Estimated by a model fitted to DFT

| Compound | Method | Remark | Work of separation W<sub>sep</sub> [J/m2] |
|---|---|---|---|
| CaO<sub>2</sub>(001) (I4/mmm)/RbI(100) (Fm-3m) | ML-estimated r2SCAN+rVV10 | - | 0.25 |
| Cu(001) on LaOCl(001) (matlockite structure) | ML-estimated r2SCAN+rVV10 | this method failed a lab check: a work of adhesion's change between two substrates | 0.53 |